## Sr8PdAg2 (C2/m)
ML-r²SCAN results
33 component of the elastic stiffness tensor in Voigt notation: 29 GPa

## Ca2RhCuAu (Imm2)
ML-r²SCAN results
33 component of the elastic stiffness tensor in Voigt notation: 125 GPa

## Yb2Be3ZnBi4P4 (R3)
ML-r2SCAN+rVV10 results
33 component of the elastic stiffness tensor in Voigt notation: 72 GPa

## YScAl6C6 (P1, triclinic)
ML-r²SCAN results
33 component of the elastic stiffness tensor in Voigt notation: 325 GPa